Estimated by a model fitted to DFT

bixbyite indium oxide (space group #206), calcium at the indium position adjacent to hafnium at the indium position (Ca_In–Hf_In)
functional: surrogate HSE
binding energy for Ca_In^{-} + Hf_In^{+} → (Ca_In-Hf_In)^{0} (positive = bound): 0.54 eV